# Approximate values from a learned model for known or invented materials (not simulated directly)

AuSn(0001) (P63/mmc) contact on Zn2PN3(100) (Cmc21) by ML-r2SCAN+rVV10 with HSE06 band edges (remark: this method failed a lab check) → Schottky barrier Φn 2.21 eV
FeBe3In8Sn4As16 [P-1], (10-2) slab by ML-r2SCAN+rVV10 → surface energy γ 0.80 J m⁻²
amorphous Ti54Ba28Nb18 oxide by ML-r2SCAN+rVV10 (remark: a learned potential made the glass) → formation energy relative to the pure elements -3.29 eV per atom
MoSn8Zn7Si16P32 [I-4] by ML-hybrid DFT (HSE06) → estimated VBM–CBM gap 0.81 eV